Machine-learning estimates, not calculations

Sc (0001)/TaSi2 (10−11) stack by ML-estimated r2SCAN+rVV10 (remark: this method has passed no lab check, and failed one on pairs that react) → work of separation (WoS) 3.32 J/m2
RuO2 (110) (P42/mnm)/CoSi2 (110) (Fm-3m) interface by ML-estimated r2SCAN+rVV10 → work of interfacial separation 2.82 J/m2
NdPt2 (110) (Fd-3m)/Ba4Sb2O (001) (I4/mmm) interface by ML-estimated r2SCAN+rVV10 (remark: this method failed a lab check: work of separation) → work of interfacial separation 1.45 J/m2
Im-3m Fe(110) on I4/mcm Ir3Si(110) by ML-estimated r2SCAN+rVV10 → work of interfacial separation 5.08 J/m2
TiSe (10-10) (P63/mmc)/FeCo (110) (Pm-3m) interface by ML-estimated r2SCAN+rVV10 → work of interfacial separation 2.7 J/m2
Ti5Al2C3 (0001) (R-3m)/Cu3Au (110) (Pm-3m) interface by ML-estimated r2SCAN+rVV10 → work of interfacial separation 3.97 J/m2
MnAs (10-10) (P63/mmc)/Gd2BiO2 (001) (I4/mmm) interface by ML-estimated r2SCAN+rVV10 → work of interfacial separation 2.19 J/m2
F-43m ZnTe(110) on Fd-3m La2Zr2O7(110) by ML-estimated r2SCAN+rVV10 → work of interfacial separation 0.48 J/m2
TaS3 (10-1) (P21/m)/LaSn3 (100) (Pm-3m) interface by ML-estimated r2SCAN+rVV10 → work of interfacial separation 1.13 J/m2
Tl (0001)/Ru-terminated RuSi (111) stack by ML-estimated r2SCAN+rVV10 (remark: this method has passed no lab check, and failed one on pairs that react) → work of separation (WoS) 1.86 J/m2
MoP2 (010) (Cmc21)/TiRe (110) (Pm-3m) interface by ML-estimated r2SCAN+rVV10 → work of interfacial separation 3.6 J/m2
BaMg2P2 (0001) (P-3m1)/Ga2O3 (0001) (R-3c) interface by ML-estimated r2SCAN+rVV10 → work of interfacial separation 1.88 J/m2
KNiF3 (100) (Pm-3m)/Ba2MgWO6 (100) (Fm-3m) interface by ML-estimated r2SCAN+rVV10 → work of interfacial separation 2.14 J/m2
Pa-3 PdSb2(100) on Fm-3m NbN(100) by ML-estimated r2SCAN+rVV10 → work of interfacial separation 1.47 J/m2
Pnnm PtO2(100) on Fm-3m Rb2Se(110) by ML-estimated r2SCAN+rVV10 → work of interfacial separation 1.18 J/m2
Bi3Se4 (0001) (R-3m)/HoHg (111) (Pm-3m) interface by ML-estimated r2SCAN+rVV10 → work of interfacial separation 2.67 J/m2